| Compound | Space group | Case | Functional | Result |
|---|---|---|---|---|
| La7Co2Sn3 | Cmmm | - | ML-DFT (r2SCAN) | C11 88 GPa |
| SnSSe | P2$_{1}$/m, no. 11 | at T = 300 K | ML-r2SCAN+rVV10 | lattice thermal conductivity at a crystallite size of 100 nm 3.63 W m-1 K-1 |
| C4H13Cl2N5O2 | C2/c | - | ML-r2SCAN+rVV10 | C11 24 GPa |
| C$_{14}$H$_{6}$Ag$_{2}$N$_{2}$O$_{10}$U | P$\bar{1}$, no. 2 | - | ML-r2SCAN+rVV10 | ΔE(VB1–VB2) 0.028 eV |
| Al$_{4}$GaAgSe$_{4}$O$_{20}$ | C2/m, no. 12 | - | ML-DFT (r2SCAN) | C33 161 GPa |
| MnRu$_{6}$Si$_{5}$ | Cmmm, no. 65 | - | ML-DFT (r2SCAN) | characteristic Debye temperature Θ 538 K |
| RbTlH4 | I4/mcm | - | ML-hybrid DFT (HSE06) | predicted minimum vertical band gap in the presence of SOC 3.83 eV |
| Co2TiSn | Cmcm | - | ML-DFT (r2SCAN) | reflectance at the dip 50.7 % |
| NaTa$_{3}$Cr$_{6}$Po$_{3}$O$_{26}$ | P1, no. 1 | - | ML-r2SCAN+U and HSE06 | maximum polar-mode LO frequency ω$_{LO}$ 875 cm⁻¹ |
| Sr$_{2}$HoCuSb$_{2}$P | Pmmn, no. 59 | - | ML-r2SCAN+rVV10 | ε$_{2}$ at 633 nm 9.3 |
| Gd2Zn3 | Cmce | - | ML-DFT (r2SCAN) | mean atomic volume 21.2 Å³ per atom |
| Mg$_{4}$CoIr$_{2}$Si | R$\bar{3}$m, no. 166 | - | ML-DFT (r2SCAN) | universal anisotropic index 0.62 |